Rough figures, taken from calculations and perturbed at random

ferroelectric orthorhombic hafnium oxide, Zr(Hf)–Zr(Hf) complex by approximate HSE06 -> binding energy (positive if they attract) (Fermi level at mid-gap) 0.06 eV
α-quartz SiO2 in P3221, Zr on Si's site next to interstitial K by approximate HSE06 -> binding energy (positive if they attract) (Fermi level at the valence band's top) 0.49 eV
aluminum nitride, Ge(Al)–C(N) complex by approximate HSE06 -> binding energy (positive if they attract) (C_N(0) + Ge_Al(+1) → C_N–Ge_Al(+1)) 0.57 eV
diamond cubic Si in Fd-3m, Al on Si's site next to interstitial H by approximate HSE06 -> binding energy (positive if they attract) (Fermi level at the conduction band's bottom) 0.17 eV
zinc-blende GaAs in F-43m, C on As's site next to Te on As's site by approximate HSE06 -> binding energy (positive if they attract) (between neutral defects) 1.75 eV
4H-SiC in P63mc, Si on C's site next to interstitial F by approximate HSE06 -> binding energy (positive if they attract) (Fermi level at the valence band's top) 2.77 eV
germanium, Liᵢ–B(Ge) complex by approximate HSE06 -> binding energy (positive if they attract) (between neutral defects) 0.84 eV
ordered Hf₀.₅Zr₀.₅O₂ in Pc, monoclinic, W(Hf)–C(O) complex, an ordered alloy by approximate HSE06 (remark: some electrons of C_O–W_Hf(-4) may be the host's own) -> binding energy (positive if they attract) (C_O(-2) + W_Hf(-2) → C_O–W_Hf(-4)) 0.28 eV
2H-tungsten diselenide in P6₃/mmc, hexagonal, P(Se)–Mo(W) complex by approximate HSE06 -> binding energy (positive if they attract) (between neutral defects) -0.1 eV
magnesium oxide, V(Mg)–Al(Mg) complex by approximate HSE06 -> binding energy (positive if they attract) (Al_Mg(+1) + v_Mg(0) → Al_Mg–v_Mg(+1)) 0.02 eV
sapphire (alumina), Cuᵢ–La(Al) complex by approximate HSE06 (remark: La_Al–Cu_i(+4) may not be converged) -> binding energy (positive if they attract) (La_Al(+1) + Cu_i(+3) → La_Al–Cu_i(+4)) -0.27 eV
sphalerite (zinc sulfide), V(Zn)–Na(Zn) complex by approximate HSE06 (remark: the host may rearrange around Na_Zn–v_Zn(0); Na_Zn–v_Zn can rearrange into a lower defect; the host may rearrange around v_Zn(+1)) -> binding energy (positive if they attract) (Na_Zn(-1) + v_Zn(+1) → Na_Zn–v_Zn(0)) 1.26 eV
α-beryllium oxide, Hᵢ–V(Be) complex by approximate HSE06 -> binding energy (positive if they attract) (Fermi level at the valence band's top) 0.55 eV
monoclinic zirconia in P2₁/c, monoclinic, La(Zr)–Ga(Zr) complex by approximate HSE06 (remark: the host may rearrange around Ga_Zr–La_Zr(0)) -> binding energy (positive if they attract) (between neutral defects) 2.12 eV
gallium nitride, Zn(Ga)–Mn(Ga) complex by approximate HSE06 -> binding energy (positive if they attract) (Fermi level at the conduction band's bottom) -0.49 eV
cubic Y2O3 in Ia-3, Al on Y's site next to Hf on Y's site by approximate HSE06 -> binding energy (positive if they attract) (Al_Y(0) + Hf_Y(0) → Al_Y–Hf_Y(0)) 0.63 eV